Rough figures, taken from calculations and perturbed at random

{"formula": "GaN", "case": "vacancy–boron complex (v(Ga)–B(Ga))", "xc": "approximate HSE06", "remark": "B_Ga–v_Ga(+2) can rearrange into a lower defect; the host may rearrange around B_Ga–v_Ga(+2); B_Ga–v_Ga can rearrange into a lower defect", "pairing energy for B(Ga)¹⁺ + v(Ga)¹⁺ ⇌ (B(Ga)-v(Ga))²⁺ (positive = bound) [eV]": 0.85}